Estimates for ideal, clean interfaces

cubic bismuth stannate (110)/rhombohedral KPrO₂ (101̄4)
functional: estimated r2SCAN+rVV10
W_sep: 1.07 J m⁻²

tetragonal titanium diantimonide (101)/tetragonal Ba₂ZrO₄ (110)
functional: estimated r2SCAN+rVV10
remark: this method failed a lab check: work of separation
W_sep: 1.15 J m⁻²

I41/amd Sn(100) on P21/c As2S3(010)
functional: estimated r2SCAN+rVV10
remark: this method failed a lab check: work of separation
W_sep: 0.33 J m⁻²

Fdd2 PtF4(010) on P212121 ZnO2H2(010)
functional: estimated r2SCAN+rVV10
W_sep: 1.29 J m⁻²

Cmmm Nb5B6(010) on Pa-3 RuTe2(110)
functional: estimated r2SCAN+rVV10
remark: this method failed a lab check: work of separation
W_sep: 3.43 J m⁻²

Pm-3m Ti3AlC(100) on P4/mmm TiAl(101)
functional: estimated r2SCAN+rVV10
W_sep: 3.49 J m⁻²

cubic ceria (110)/tetragonal zinc germanium arsenide (110)
functional: estimated r2SCAN+rVV10
W_sep: 1.37 J m⁻²

hexagonal cadmium (0001)/orthorhombic BaPdS₂ (110)
functional: estimated r2SCAN+rVV10
remark: this method failed a lab check: work of separation
W_sep: 0.58 J m⁻²

Cu3Au(111) on Ta-ended Ta2N(10−11) (ε-Fe2N structure)
functional: estimated r2SCAN+rVV10
remark: this method has passed no lab check, and failed one on pairs that react
W_sep: 3.84 J m⁻²

I4/mcm Ta2B(211) on Fm-3m Co(110)
functional: estimated r2SCAN+rVV10
W_sep: 4.5 J m⁻²

cubic V₃Sb (100)/cubic LaRh₂ (100)
functional: estimated r2SCAN+rVV10
W_sep: 3.87 J m⁻²

rutile-type ruthenium dioxide (100)/β-MoTe₂ (001)
functional: estimated r2SCAN+rVV10
W_sep: 0.39 J m⁻²

P4/mmm MnPt(001) on Pm-3m HfRu(111)
functional: estimated r2SCAN+rVV10
W_sep: 4.2 J m⁻²

Fm-3m TmN(100) on Pnma ScAlO3(100)
functional: estimated r2SCAN+rVV10
W_sep: 1.25 J m⁻²

tetragonal Ba₂ZrO₄ (001)/tetragonal tin monoxide (001)
functional: estimated r2SCAN+rVV10
W_sep: 0.27 J m⁻²

Fm-3m YH2(111) on P63/mmc Tm(0001)
functional: estimated r2SCAN+rVV10
W_sep: 2.12 J m⁻²

tetragonal CdZnTe₂ (112) [zincblende (110)]/cubic argon (111)
functional: estimated r2SCAN+rVV10
W_sep: 0.13 J m⁻²

rhombohedral double perovskite Ba₂BiSbO₆ (101̄4)/cubic beryllium sulfide (110)
functional: estimated r2SCAN+rVV10
W_sep: 1.71 J m⁻²

full-Heusler Co₂FeAl (100)/cubic indium arsenide (100)
functional: estimated r2SCAN+rVV10
remark: this method failed a lab check: work of separation
W_sep: 2.95 J m⁻²

cubic TiIr₃ (110)/tetragonal ditungsten boride (101)
functional: estimated r2SCAN+rVV10
W_sep: 6.99 J m⁻²

rutile-type iridium oxide (110)/half-Heusler ThNiSn (100)
functional: estimated r2SCAN+rVV10
remark: this method failed a lab check: work of separation
W_sep: 3.61 J m⁻²

Cmcm LaRh(001) on Im-3m Fe(111)
functional: estimated r2SCAN+rVV10
W_sep: 2.83 J m⁻²

orthorhombic Y₄C₅ (110)/orthorhombic hafnium monosilicide (001)
functional: estimated r2SCAN+rVV10
W_sep: 2.64 J m⁻²

cubic YPt₃ (100)/rutile-type iridium oxide (101)
functional: estimated r2SCAN+rVV10
W_sep: 3 J m⁻²